Properties predicted by machine learning (not simulated directly).

Compound	Symmetry	Case	Functional	Remark	Ionization potential [eV]
monoclinic bismuth molybdenum oxide (Bi2MoO6)	C2/c	(001) surface plane, from the bulk band edges	ML-DFT-r2SCAN	-	6.7
monoclinic lanthanum samarium vanadium oxide (La2SmVO6)	P2_1/c	(10-1) surface plane, from the bulk band edges	ML-r2SCAN+U	4f levels left out	3.7
PbSe2S6	C2/m	(40-1) surface, from the bulk band edges	ML-DFT-HSE06	-	5.9
triclinic C2H4LiNaO5(110) surface	P-1	from the bulk band edges	ML-r2SCAN+rVV10	-	6.5
CuAl4As3TeSe	Imm2	(130) surface, from the bulk band edges	ML-DFT-r2SCAN	-	5.1
ZnS3	P21212	(001) surface, from the bulk band edges	ML-DFT-HSE06	-	6.2
monoclinic Ba2GeTe2S2(10-1) surface	P2_1/m	from the bulk band edges	ML-DFT-HSE06	-	4.4
monoclinic CaY2Te2Se2(100) surface	P2/m	from the bulk band edges	ML-r2SCAN+rVV10	-	4.9